# Output of a DFT surrogate for known or invented materials

Crystal & Symmetry & Theory & Incompressibility [GPa] \\
\hline
Na12LiBr6 & R-3 & ML-r2SCAN+rVV10 & 11.2 \\
La$_{12}$Co$_{6}$Si & Im$\bar{3}$ & ML-r²SCAN & 37.8 \\
BaAl$_{5}$ & P6/mmm & ML-r²SCAN & 59 \\
Ba$_{2}$PdGa$_{3}$ & Fmmm & ML-r²SCAN & 43.0 \\
Ba6Sn2GeS12 & P21/c & ML-r²SCAN & 35.4 \\
Ca$_{3}$V$_{2}$TeO$_{9}$ & I$\bar{4}$2m & ML-r²SCAN & 100 \\
SrNiN$_{2}$ & P4$_{1}$ & ML-r²SCAN & 83 \\
Zn8SiSb7Pd48 & P-62m & ML-PBEsol & 176 \\